ML estimates for possibly hypothetical materials (not calculations).

[ML-HSE06 hybrid DFT] KIr4Al3Ge (P4/nmm): estimated bandgap energy = 0.00 eV
[ML-HSE06 hybrid DFT] K2Pd2USe4 (C2/m): estimated bandgap energy = 0.00 eV
[ML-HSE06 hybrid DFT] RhPdNi2ZnAl3 (P2/m): estimated bandgap energy = 0.00 eV
[ML-HSE06 hybrid DFT] BaAuScSe3 (Cmcm): estimated bandgap energy = 1.59 eV